Au1 Ca1 O6 Pt2 in #187
functional: ML-DFT (r2SCAN)
ħω_p: 1.69 eV

Ti3Ga4Co5Ni2B2 in P1
functional: ML-DFT (r2SCAN)
ħω_p: 1.75 eV

Al2 Ga1 Ni1 Pd2 Ti3 in #134
functional: ML-DFT (r2SCAN)
ħω_p: 2.37 eV

Y12Pd6Ga in Im-3
functional: ML-DFT (r2SCAN)
ħω_p: 1.59 eV

Cu2 Li1 P2 Tb1 in #164
functional: ML-DFT (r2SCAN)
ħω_p: 1.87 eV

Mn6 Pt1 Sc1 in #123
functional: ML-DFT (r2SCAN)
ħω_p: 2.91 eV

As1 Cu1 Mo1 Te1 in #160
functional: an ML model of the bands' velocities (r2SCAN, with PBEsol's spin-orbit correction)
r2SCAN plasma frequency: 1.85 eV

V1 Zn4 in #229
functional: ML-DFT (r2SCAN)
ħω_p: 3.54 eV